# Output of a DFT surrogate for known or invented materials (not calculations)

BiTiAsO₅ (P1̄) by ML-r2SCAN => electronic permittivity by r2SCAN 5.29
Mg₈Ni₁₈Rh₆C₃N (P4/mmm) by ML-r2SCAN => resistivity at 300 K 33.7 μΩ cm
amorphous Ti53Al24Mg23 oxide by ML-r²SCAN+rVV10 (remark: a learned potential made the glass) => formation energy -3.23 eV/atom
CsRbWSe₄ (P2₁/m) by ML-r²SCAN+rVV10 => estimated band gap 1.72 eV
Ta₃Be₅NbCr₂Si (Amm2) by ML-r2SCAN => formation energy -0.25 eV per atom
Ac₆Mn₂GeS₁₂ (P1̄) by ML-r²SCAN+rVV10 (remark: without LO-TO splitting) => highest zone-center phonon frequency 354 cm⁻¹
Li₃Cl₂O₃F (P1) by ML-r2SCAN => hole mass 5.6 m_e
copper manganese tin selenide (I4̄2m), (102) face by ML-r²SCAN+rVV10 => surface energy 0.54 J/m²
Sb in Cu at 450 K by ML-r2SCAN => free energy of segregation to grain boundaries -0.75 eV
a-Ca₀.₆Hf₀.₄O₁.₄/GaN by ML-r²SCAN with hybrid band edges (remark: a learned potential made the glass; this method failed a lab check) => electron barrier 1.63 eV
Ba₂ZnP₂ (Ibam), (001) face by ML-r2SCAN => ionization potential 2.55 eV
C6H6Br2I2CuN4 (P21/c) by ML-r²SCAN+rVV10 => mean electron effective mass 18.2 electron masses